formula; symmetry; theory; maximum longitudinal piezoelectric coefficient d33* [pC/N]
triclinic MgAl2As2P2; P1; ML-r²SCAN; 1.7
SrCdAl4O8; Imm2; ML-r²SCAN; 10.7
tetragonal W3Pd4Bi4; I-42m; ML-r²SCAN; 3.0
Al4OF11; P1; ML-r²SCAN+U and HSE06; 1.2
tetragonal SrBi2O4; I41; ML-r²SCAN; 11.8
Ti2Pt2AlAs; I-42d; ML-r²SCAN; 1.5
orthorhombic Al2GaCu3Pt3S9; P212121; ML-r²SCAN; 1.6
monoclinic TeCr3O8; Cm; ML-r²SCAN; 10.0